Output of a DFT surrogate (not simulated directly)

Compound & Method & Remark & Predicted Tauc band gap [eV] \\
\hline
amorphous Hf41Ta35Ni24 oxide & ML-r²SCAN with HSE06's shift & a learned potential made the glass; this method failed a lab check & 4.74 \\
amorphous Ta89Bi11 oxide & ML-r²SCAN with HSE06's shift & a learned potential made the glass; this method failed a lab check & 4.51 \\
melt-quenched amorphous Sn0.83Si0.17O2 & ML-r²SCAN with HSE06's shift & a learned potential made the glass; this method failed a lab check & 2.54 \\
amorphous Si10Ge15W67Sb8 & ML-r²SCAN with HSE06's shift & a learned potential made the glass; this method failed a lab check & 2.61 \\
melt-quenched amorphous Ti0.86B0.14O1.93 & ML-r²SCAN with HSE06's shift & a learned potential made the glass; this method failed a lab check & 4.02 \\
melt-quenched amorphous P0.06Te0.64Se0.3 & ML-r²SCAN with HSE06's shift & a learned potential made the glass; this method failed a lab check & 0.61 \\
melt-quenched amorphous ZrHfBaOxNy (Zr:Hf:Ba = 83:11:6, O:N = 73:27) & ML-r²SCAN with HSE06's shift & a learned potential made the glass; this method failed a lab check & 3.46 \\
amorphous In71Ga20Mg9 oxide & ML-r²SCAN with HSE06's shift & a learned potential made the glass; this method failed a lab check & 2.24 \\